| Crystal | Symmetry | Theory | G [GPa] |
|---|---|---|---|
| KTbGeS4 | P21 | ML-r2SCAN | 15.8 |